bilayer SiAs2 by ML-r2SCAN+rVV10 (remark: this method failed a lab check) -> separation energy per unit area 0.291 J/m2
InNb3(AsO4)6 [R3] by ML-HSE06 -> high-frequency dielectric constant 3.25
Fm-3m Ag (100) on top of F-43m ZnSe (100) by ML-r2SCAN+rVV10 (remark: this method failed a lab check) -> work of separation per unit area 1.03 J/m2
Al0.875Ga0.125As0.625Sb0.375/In0.0625Ga0.9375Sb heterojunction grown on InAs(001) by ML-HSE06 with spin–orbit coupling (remark: this method failed a lab check) -> ΔEv (first layer relative to the second layer) -0.60 eV
TaRh3/AlN (10-10) by ML-r2SCAN -> interfacial energy 2.56 J/m2
MgPtMoO6 (magnesium platinum molybdenum oxide) [P312] by ML-r2SCAN -> hole effective mass 2.44 m₀
TlLaP2Se6 [P21/c], (11-1) face, from the bulk band edges by ML-HSE06 -> VBM depth below vacuum 5.97 eV
CdSr on amorphous Al2O3 by ML-r2SCAN (remark: a learned potential made the glass; this method failed a lab check) -> effective metal work function 3.28 eV